## Mn4Co3Ni (I4/mmm, No. 139), (116) surface
ML-DFT-r2SCAN results
vacuum work function: 4.18 eV

## LiInSi2P4 (I-4, No. 82)
ML-DFT-HSE06 results
estimated energy band gap: 2.06 eV

## Y36CrMo5O72 (P-1, No. 2), neutral O vacancy (V(O)), oxygen chemical potential at its upper limit
ML-r2SCAN+rVV10 results
E_f: 1.76 eV

## Ca2Mn3(HPO4)2(PO4)2 (P21/c), (10-1) surface, from the bulk band edges
ML-r2SCAN+U results
ionization energy: 6.10 eV

## CaMnBeReP6 (P-1, No. 2)
ML-DD-RSH-CAM with spin-orbit coupling results
estimated energy band gap: 0.61 eV

## ErZr5Al7 (Imm2, No. 44)
ML-DFT-r2SCAN results
bulk modulus K: 107 GPa

## Ta21In10BiP7 (P4/n, No. 85)
ML-DFT-r2SCAN results
enthalpy of formation: -0.33 eV per atom

## Ca4Ga2Te6IBr (Pm)
ML-DFT-r2SCAN results
r2SCAN-calculated ε_inf: 5.87

## a-(ZnO)0.44(SiO2)0.4(WO3)0.16
ML-r2SCAN+rVV10 results
remark: a learned potential made the glass
formation energy per atom: -2.34 eV per atom

## a-ZrO2–Zr3Pt interface
ML-DFT-r2SCAN results
remark: a learned potential made the glass; this method failed a lab check
effective gate work function φ_m,eff: 3.68 eV

## La4BaTi3O12 (P-1, No. 2)
ML-r2SCAN+U and HSE06 results
high-frequency dielectric constant: 5.09

## WMoS4 (Amm2), interstitial Mg, in the growth that favours it most
ML-r2SCAN+rVV10 with HSE06 band edges results
remark: further charges may be stable
defect formation enthalpy with the Fermi energy at midgap: 2.67 eV

## a-(La2O3)0.345(Al2O3)0.227(GeO2)0.319(Sc2O3)0.109
ML-DFT-r2SCAN results
remark: a learned potential made the glass
formation energy per atom: -3.24 eV per atom

## Ba2NaGd2TlSn2Cl16 (P-1, No. 2)
ML-DFT-HSE06 results
estimated energy band gap: 4.37 eV

## amorphous Ge9Sb14Se77
ML-r2SCAN+D3 results
remark: a learned potential made the glass
formation energy per atom: -0.07 eV per atom

## SmZr39Sc9Ag4Sn5 (Cmmm)
ML-DFT-r2SCAN results
enthalpy of formation: -0.16 eV per atom